Estimated by a model fitted to DFT

Q: What does surrogate hybrid DFT (HSE06) give for Mg on Ge's site next to Ti on Ge's site in alpha-quartz GeO2 [P3121] (remark: shallow levels aren't counted)?
A: The transition level ε(+1/+2) measured from the VBM is 0.36 eV.

Q: What does ML-hybrid DFT (HSE06) give for the complex formed by a Mn-on-Hf substitution and a C-on-O substitution in monoclinic hafnium oxide [P2_1/c] (remark: shallow levels aren't counted)?
A: The transition level ε(-4/-3) measured from the VBM is 4.13 eV.

Task: estimate the ML-estimated hybrid DFT (HSE06) result for the complex formed by a Ni interstitial defect and the Sn vacancy in rutile tin dioxide (remark: shallow levels aren't counted).
Answer: transition level ε(-1/0) measured from the VBM 1.63 eV

Q: What does ML-predicted hybrid DFT (HSE06) give for the complex formed by a Cl-on-O substitution and a B-on-Zn substitution in wurtzite zinc oxide?
A: The binding energy Eb for neutral pair from neutral constituents (isolated defects minus complex) is -0.3 eV.

Q: What does ML-estimated hybrid DFT (HSE06) give for the complex formed by a Nb-on-Ti substitution and a B-on-Ti substitution in anatase titanium dioxide [I4_1/amd] (remark: shallow levels aren't counted)?
A: The transition level ε(0/+1) measured from the VBM is 0.85 eV.

Q: What does ML-predicted hybrid DFT (HSE06) give for the complex formed by a N interstitial defect and a C interstitial defect in low quartz (silica) (remark: shallow levels aren't counted)?
A: The transition level ε(-1/0) measured from the VBM is 5.24 eV.

Q: What does surrogate hybrid DFT (HSE06) give for the complex formed by a Mn-on-Ga substitution and a Ca-on-Ga substitution in cubic gallium antimonide?
A: The binding energy Eb for Ca_Ga^-1 + Mn_Ga^0 + h⁺ → (Ca_Ga-Mn_Ga)^0 (isolated defects minus complex) is 0.11 eV.

Task: estimate the estimated DFT (r2SCAN) result for I migration by the interstitial mechanism in SiC [F-43m] (3C, charge -1).
Answer: migration barrier 1.41 eV

Task: estimate the ML-hybrid DFT (HSE06) result for the complex formed by an In-on-Cd substitution and an As-on-Cd substitution in zinc-blende cadmium telluride.
Answer: binding energy Eb for neutral pair from neutral constituents (isolated defects minus complex) 0.82 eV

Q: What does ML-estimated hybrid DFT (HSE06) give for O on Si's site next to interstitial Cl in diamond cubic Si [Fd-3m]?
A: The binding energy Eb for O_Si^0 + Cl_i^0 → (O_Si-Cl_i)^0 (isolated defects minus complex) is 2.49 eV.

Q: What does ML-predicted hybrid DFT (HSE06) give for Cl on O's site next to Nb on Y's site in cubic Y2O3 [Ia-3] (remark: shallow levels aren't counted)?
A: The transition level ε(+1/+2) measured from the VBM is 3.65 eV.

Task: estimate the ML-predicted hybrid DFT (HSE06) result for the complex formed by a F interstitial defect and a S-on-O substitution in cubic indium oxide.
Answer: binding energy Eb for S_O^+6 + F_i^-1 → (S_O-F_i)^+5 (isolated defects minus complex) 2.42 eV